Estimated by a model fitted to DFT

## VIr3(110)/PrMg(110) stack
ML-r2SCAN+rVV10 results
ideal work of separation (W_sep): 4.38 J/m2

## YGe(001)/HfMo2(100) stack
ML-r2SCAN+rVV10 results
ideal work of separation (W_sep): 3.16 J/m2

## Ni3N(0001)/HfMo2(111) stack
ML-r2SCAN+rVV10 results
ideal work of separation (W_sep): 5.26 J/m2

## rhombohedral Al2O3(11-23)/GdTaO4(010) stack
ML-r2SCAN+rVV10 results
ideal work of separation (W_sep): 1.41 J/m2

## KMgH3(110)/MgAl2O4(110) stack
ML-r2SCAN+rVV10 results
ideal work of separation (W_sep): 1.91 J/m2

## GaSb(100)/LaP(100) stack
ML-r2SCAN+rVV10 results
ideal work of separation (W_sep): 1.16 J/m2

## AuSn(10-11)/TaO2(110) stack
ML-r2SCAN+rVV10 results
ideal work of separation (W_sep): 1.23 J/m2

## P4/mmm MnIr(112) on R-3m Ti5Al2C3(0001)
ML-r2SCAN+rVV10 results
ideal work of separation (W_sep): 4.56 J/m2